These calculated values have been blurred a little, so none is exact.

What does approximate DFT-r2SCAN give for the lowest obtained energy ΔE_min at 4.28 Å defect spacing and charge +3, measured from the closest-pair configuration of a Nb–vacancy defect pair (Nb_Hf–V_O) in monoclinic hafnium oxide? about -0.1 eV.
[approximate DFT-r2SCAN] The lowest obtained energy ΔE_min at 4.47 Å defect spacing and charge -2, measured from the closest-pair configuration for a Be–Zn defect pair (Be_Ga–Zn_Ga) in monoclinic gallium oxide is about -0.16 eV.
Note on a F–Mg defect pair (F_N–Mg_Ga) in wurtzite gallium nitride (P6₃mc): lowest obtained energy ΔE_min at 4.54 Å defect spacing and charge +1, measured from the closest-pair configuration with approximate DFT-r2SCAN is 0.73 eV.
For a B–O defect pair (B_Si–O_N) in beta-silicon nitride, the lowest obtained energy ΔE_min at 3.91 Å defect spacing and charge 0, measured from the closest-pair configuration at the approximate DFT-r2SCAN level of theory is 1.44 eV.
Entry for a C–Nb defect pair (C_O–Nb_Zr) in monoclinic zirconia: approximate DFT-r2SCAN lowest obtained energy ΔE_min at 4.63 Å defect spacing and charge -1, measured from the closest-pair configuration = about 1.00 eV.
Question: For a C–Sb defect pair (C_Si–Sb_Si) in diamond cubic silicon, what is the lowest obtained energy ΔE_min at 4.52 Å defect spacing and charge +1, measured from the closest-pair configuration in approximate DFT-r2SCAN? Answer: 0.04 eV.
